- Hf₃InN₅ (space group P2₁/m): ML-r2SCAN mean electron mass 0.71 m_e
- CoF₆Hf (space group C2/m): ML-r2SCAN+U mean electron mass 31 m_e
- BiLuO₄ (space group Cmmm): ML-r2SCAN mean electron mass 0.259 m_e
- Cd₂HfNp₂S₈Ti (space group P2₁2₁2₁): ML-r2SCAN mean electron mass 2.31 m_e
- Cl₆Cs₂KPu (space group P2₁/c): ML-r2SCAN+U+rVV10 mean electron mass 43 m_e
- Hf₂O₈SnTh (space group I-42m): ML-r2SCAN mean electron mass 0.54 m_e
- GePt₂SnZr₂ (space group Pm): ML-r2SCAN mean electron mass 0.96 m_e
- CaCuLaTe₃ (space group Cmcm): ML-r2SCAN+rVV10 mean electron mass 0.62 m_e
- AsAu₃BrCl₆Rb₉Sn (space group R3): ML-r2SCAN+rVV10 mean electron mass 0.76 m_e
- CaF₁₀Zr₂ (space group P-31m): ML-r2SCAN mean electron mass 6.4 m_e
- HfIn2ZnN4 (space group P2): ML-r2SCAN, without spin-orbit coupling mean electron mass 0.202 m_e
- BCu₃O₅ (space group P2₁/c): ML-r2SCAN+U+rVV10 mean electron mass 2.47 m_e
- RbSb(PO4)2 (space group C2): ML-r2SCAN mean electron mass 0.97 m_e
- H₁₆N₄O₆S₂Sb₁₆ (space group P-1): ML-r2SCAN+rVV10 mean electron mass 0.71 m_e
- O₄VZr (space group Cmmm): ML-r2SCAN+U mean electron mass 1.54 m_e
- GeO₁₆Zr₇ (space group P1): ML-r2SCAN mean electron mass 4.2 m_e